All values below are estimates from a machine-learned model of what the named method would give, not calculations or measurements. Some random noise has been added.

System: Fe at an interstitial site placed at the amorphous Tm0.7Al0.3O0.91N0.39-on-SiGe3(001) interface (remark: an idealized interface; a learned potential made the glass); functional: ML-r2SCAN; interfacial segregation energy (energy at the preferred interface site, taking the semiconductor interior as zero): -1.75 eV.
The pair dissociation energy (energy needed to split the neutral pair into isolated neutral defects) obtained with ML-HSE06 for the 1NN complex of the Pt_Si substitutional defect with S on the C sublattice in 4H-SiC is 3.78 eV.
Note on the B interstitial at the boundary between Si(001) and a film of YB2 (relaxed from COD 1510853) (remark: an idealized interface): interfacial dopant segregation energy with ML-r2SCAN is -3.47 eV.
In the ML-r2SCAN description of the Cr(110)/LiTaO3(10-10) (lithium niobate structure) interface after the addition of F at 0.29 monolayer coverage (remark: not checked against measurements), the relaxed work of adhesion is 0.88 J/m².
We consider the Ta_i defect at the Hf (hcp)/Si(001) interface (remark: an idealized interface), for which the ML-r2SCAN energy of segregation (dopant at the optimal interface site minus dopant in the semiconductor) is about -1.6 eV.
Our ML-r2SCAN+rVV10 estimate of the relaxed separation work (lower of the values for leaving the impurity on the film or on the substrate) for the Cr(110)/TaC(110) (rock salt structure) junction incorporating a sheet density of 4.8e14 C atoms per cm² (remark: this method has passed no lab check, and failed one on pairs that react) is 4.05 J/m².
ML-r2SCAN relaxed interfacial work of separation for the interface between In(101) and Al-ended Ta2AlC(0001) (211 MAX structure) containing C impurities at 2.0e14 cm⁻² (remark: not checked against measurements): 1.06 J/m2.
According to ML-HSE06, the neutral-pair binding energy for orthorhombic Si2N2O containing a vacant O site and a single Ca atom replacing Si as nearest neighbours equals 5.09 eV.
For a system consisting of the Zn_Si substitutional defect sitting between the Be5Au film and the Si(001) surface (remark: an idealized interface), the ML-r2SCAN dopant segregation energy (best interface site relative to the semiconductor interior, negative if the interface is preferred) is about -2.3 eV.
Evaluating the binding energy (separated minus paired, all defects neutral) for the nearest-neighbour configuration of the Pt-on-Al substitution and the Fe_Al substitutional defect in wurtzite AlN with ML-HSE06 gives about 1.6 eV.
